formula; symmetry; theory; remark; result
CoGd2F2; P-3m1; ML-r2SCAN+rVV10; probably metallic, and in good metals electrons carry most of the heat; κ_min 0.693 W m-1 K-1
Fe3SbO7; P-1; ML-r²SCAN; -; ionic dielectric constant ε_ion 13.6
Li2RhNb; F-43m; ML-GGA-PBEsol; -; Young's modulus of elasticity 97 GPa
SrIrAl4; Cmcm; ML-r²SCAN; -; imaginary part of the interband dielectric function at 1.5 eV 23.7